Predictions of a model fitted to DFT for possibly hypothetical materials (not calculations)

Q: What does ML-r2SCAN give for monoclinic VBi$_3$(100) (C2/m)?
A: The work function is 4.03 eV.

Q: What does ML-r2SCAN give for amorphous Ti88Zn12 oxide (remark: a learned potential made the glass)?
A: The static dielectric constant is 30.6.

Q: What does ML-HSE06 give for rhombohedral Sb$_4$Te$_3$S$_3$(10$\bar{1}$1) (R3m) (from the bulk band edges)?
A: The ionization potential is 5.05 eV.

Q: What does ML-HSE06 + SOC give for the GaAs$_{0.5625}$Sb$_{0.4375}$–In$_{0.625}$Al$_{0.375}$As$_{0.875}$P$_{0.125}$ heterointerface (substrate: InAs(110)) (remark: this method failed a lab check)?
A: The hole barrier from the first layer into the second is 0.55 eV.